Calculated results with some random noise added

Q: What does approximate HSE06 give for the As_Ge-F_O complex in rutile GeO2?
A: The binding energy (positive if they attract) (between neutral defects) is 0.86 eV.

Q: What does approximate HSE06 give for N occupying one O site as a nearest neighbour of substitutional Ta on the Sn site in rutile SnO2 [P42/mnm]?
A: The binding energy (attraction positive) for N_O(-1) + Ta_Sn(+1) → N_O–Ta_Sn(0) is 0.65 eV.

Task: estimate the approximate HSE06 result for substitutional Mg on the Ga site with C substituting for Ga as its nearest neighbour in wurtzite GaN.
Answer: binding energy in the neutral charge state 3.96 eV

Q: What does approximate HSE06 give for the Mg_Hf substitutional defect paired with substitutional Ta on the Hf site at nearest-neighbour distance in HfZrO4 [Pc] (an ordered alloy) (remark: some electrons of Mg_Hf–Ta_Hf(-5) may be the host's own; Mg_Hf–Ta_Hf(-5) may not be converged; some electrons of Ta_Hf(-4) may be the host's own)?
A: The binding energy (positive if they attract) (Fermi level at the conduction band's bottom) is -1.06 eV.

Q: What does approximate HSE06 give for the Ge-on-Al substitution with the H interstitial as its nearest neighbour in 2H-AlN?
A: The E_B (neutral) is 3.79 eV.

Q: What does approximate HSE06 give for the Mg_Hf-H_i pair in monoclinic HfO2 (remark: the host may rearrange around Mg_Hf–H_i(+1); the host may rearrange around Mg_Hf(+2))?
A: The binding energy (positive if they attract) (Fermi level at the host's own trapped hole's level) is 0.09 eV.

Q: What does approximate HSE06 give for the P vacancy and Si at a site normally held by In side by side in zinc-blende InP?
A: The binding energy for Si_In(+1) + v_P(-1) → Si_In–v_P(0) is 0.35 eV.

Task: estimate the approximate HSE06 result for Mg occupying one Zn site adjacent to a single In vacancy in InGaZnO4 [P2/m] (an ordered alloy) (remark: Mg_Zn–v_In(-2) can rearrange into a lower defect; Mg_Zn–v_In can rearrange into a lower defect).
Answer: pair binding energy for a Fermi level at mid-gap 0.15 eV

Task: estimate the approximate HSE06 result for interstitial H paired with In occupying one Zn site at nearest-neighbour distance in zinc-blende ZnSe.
Answer: pair binding energy at total charge +2 -0.64 eV

Q: What does approximate HSE06 give for a complex of an Ag atom occupying a Zn site and a H atom at an interstitial site in zinc-blende ZnS [F-43m]?
A: The binding energy (positive if they attract) (Fermi level at the valence band's top) is 0.56 eV.

Task: estimate the approximate HSE06 result for C at a site normally held by Si adjacent to substitutional C on the Si site in quartz (SiO2) [P3221].
Answer: binding energy (attraction positive) for C_Si(0) + C_Si(+1) → C_Si–C_Si(+1) 0.91 eV

Q: What does approximate HSE06 give for a vacancy on the O sublattice adjacent to the O vacancy in HfSiO4 [I41/amd]?
A: The stabilization energy of the pair in v_O(0) + v_O(+2) → v_O–v_O(+2) is 0.65 eV.

Q: What does approximate HSE06 give for Zr on the Y site next to a V_Y vacancy in cubic Y2O3 [Ia-3]?
A: The binding energy with the Fermi level at the conduction band's bottom is 0.32 eV.

Task: estimate the approximate HSE06 result for a complex of calcium replacing a gallium atom and germanium on the gallium site in β-Ga2O3 [C2/m].
Answer: binding energy of the +1 complex 0.58 eV

Task: estimate the approximate HSE06 result for the Ca_Zr-Y_Zr pair in monoclinic ZrO2 (remark: the host may rearrange around Ca_Zr–Y_Zr(-1); the host may rearrange around Ca_Zr(0)).
Answer: energy released by the reaction Ca_Zr(0) + Y_Zr(-1) → Ca_Zr–Y_Zr(-1) 0.51 eV

Task: estimate the approximate HSE06 result for a complex of an Al atom occupying a C site and Be replacing a C atom in diamond.
Answer: binding energy (attraction positive) for Al_C(0) + Be_C(0) → Al_C–Be_C(0) 5.44 eV

Task: estimate the approximate HSE06 result for a F interstitial beside a N_O substitution in bixbyite In2O3 [Ia-3] (remark: N_O–F_i(0) can rearrange into a lower defect; the host may rearrange around N_O–F_i(0); N_O–F_i can rearrange into a lower defect; F_i can rearrange into a lower defect).
Answer: binding energy with pair and constituents neutral 1.21 eV

Q: What does approximate HSE06 give for an oxygen vacancy next to a missing zinc atom in wurtzite ZnO?
A: The binding energy associated with v_O(+2) + v_Zn(0) → v_O–v_Zn(+2) is 1.34 eV.

Q: What does approximate HSE06 give for P on Ge's site next to P on Ge's site in zinc-blende SiGe [F-43m] (an ordered alloy) (remark: P_Ge–P_Ge can rearrange into a lower defect)?
A: The charge-conserving binding energy for P_Ge(+1) + P_Ge(+1) + e⁻ → P_Ge–P_Ge(+1) is 0.27 eV.

Task: estimate the approximate HSE06 result for a complex of substitutional B on the Si sublattice and F replacing an O atom in orthorhombic Si2N2O (remark: the host may rearrange around F_O(0)).
Answer: binding energy with pair and constituents neutral 6.46 eV

Q: What does approximate HSE06 give for Si on La's site next to Si on La's site in hexagonal La2O3?
A: The binding energy with the Fermi level at mid-gap is 0.05 eV.

Q: What does approximate HSE06 give for Si on the B site beside Mg in place of one B atom in bulk hexagonal BN (remark: the host may rearrange around Mg_B–Si_B(-2))?
A: The reaction energy gain for Mg_B(-1) + Si_B(-1) → Mg_B–Si_B(-2) is 0.84 eV.

Task: estimate the approximate HSE06 result for a complex of a Ca atom occupying an Al site and an extra, interstitial Cu atom in α-Al2O3 (remark: the host may rearrange around Ca_Al–Cu_i(-2); the host may rearrange around Cu_i(-1)).
Answer: energy released by the reaction Ca_Al(-1) + Cu_i(-1) → Ca_Al–Cu_i(-2) 0.28 eV

Q: What does approximate HSE06 give for the nearest-neighbour configuration of S substituting for Ge and As occupying one Ge site in diamond-cubic Ge?
A: The binding energy with the Fermi level at the valence band's top is 0.73 eV.